Estimated by a model fitted to DFT

{"compound": "P4/nmm HfSiS(001) on Pm-3m HfRu(110)", "method": "ML-estimated r²SCAN+rVV10", "ideal work of separation [J m-2]": 1.87}